In place of calculations or measurements, all entries below give a machine-learned model's estimate of what the named method would yield. Some random noise has been added.

When the Cr_Ga substitutional defect with one F atom in place of a host Sb atom as its nearest neighbour in GaSb (F-43m) is treated with ML-HSE06, the pair binding energy (neutral charge states, negative if unbound) is about 0.5 eV.
ML-r2SCAN+rVV10 puts the work of adhesion (energy per area to part the interface into relaxed surfaces, leaving the impurity where the energy is lower) for Ni(111) on ZrSiO4(101) (zircon structure) with 1.0e15 atoms/cm² of O where the two meet (remark: this method failed a lab check: a work of adhesion's change between two substrates) at 0.80 J/m2.
Turning to interstitial Ru trapped by the MgV cluster in Ge (Fd-3m), the ML-HSE06 sequential binding energy (energy with which the preformed neutral cluster holds one further neutral interstitial) amounts to 2.8 eV.
Estimated defect-defect binding energy for the S_i defect and In occupying one Si site on neighbouring sites in SiGe, ordered as zinc blende (the real alloy is random) (remark: all defects neutral) (ML-HSE06): about 0.6 eV.
Using ML-HSE06, we find that the neutral-state binding energy for a single Ni interstitial next to substitutional Mn on the Si site in SiGe (F-43m) is 1.5 eV.
Density functional theory with ML-HSE06 puts the association energy (energy released on pairing, with all species neutral) for one Si atom in place of a host S atom paired with Ru at a site normally held by Mo at nearest-neighbour distance in monolayer MoS2 at 1.4 eV.
The ML-HSE06 prediction for the pair stabilization energy (energy saved by combining two neutral defects into a neutral complex) of a pair of adjacent defects in In0.5Ga0.5As, with In and Ga in alternate (001) planes (the real alloy is mostly random) comprising the F_As substitutional defect and substitutional C on the As site is 1.1 eV.
For a single In atom replacing Ge in the first coordination shell of the V_O defect in quartz-type GeO2 (remark: all defects neutral), the ML-HSE06 pairwise binding energy is 3.2 eV.
In the case of a complex of the N_Mo substitutional defect and one Zn atom in place of a host Te atom at nearest-neighbour separation in monolayer MoTe2, the binding energy (drop in energy from two distant neutral defects to one neutral pair) from ML-HSE06 is 1.7 eV.
With the ML-r2SCAN+rVV10 functional, the film-substrate work of separation (including relaxation, with the impurity remaining on the surface where it is more stable) for the Al3Sc(111)/TiSi(001) (FeB structure) interface after the addition of H at 0.55 monolayer coverage (remark: this method has passed no lab check, and failed one on pairs that react) works out to 1.70 J/m².
Note on a film of Al(111) on MgB-ended MgB2(10-14) (aluminium diboride structure) with P at an areal density of 8.7 nm^-2 at the interface (remark: this method has passed no lab check, and failed one on pairs that react): relaxed separation work with ML-r2SCAN+rVV10 is 1.7 J/m2.
Based on ML-HSE06, the pair dissociation energy (energy needed to split the neutral pair into isolated neutral defects) for bulk 2H-WS2 containing an empty S lattice site and a single Cd atom replacing W as nearest neighbours is estimated at 1.3 eV.
Applied to C (Fd-3m) with one Cr atom in place of a host C atom sitting right next to interstitial Ti, ML-HSE06 gives the neutral-pair binding energy as about 6.7 eV.
In this work, the neutral-state binding energy for the 1NN complex of a single Co interstitial with substitutional Si on the O site in quartz-type GeO2 at the ML-HSE06 level is about 4.6 eV.
For As on the Ge sublattice located at the Ge(110)/IrGe boundary (remark: an idealized interface), we find the ML-r2SCAN segregation energy (energy change on moving the dopant from inside the semiconductor to its most stable interface site) to be -1.74 eV.
The ML-r2SCAN prediction for the segregation energy (minimum dopant energy over interface sites minus its energy within the semiconductor) of Mg occupying one Ge site sitting between the Na (bcc) film and the Ge(111) surface (remark: an idealized interface) is -0.51 eV.
